Ca4LaGaPtWO12 (P2/c) by ML-DFT (r2SCAN) -> optical permittivity ε_opt 4.9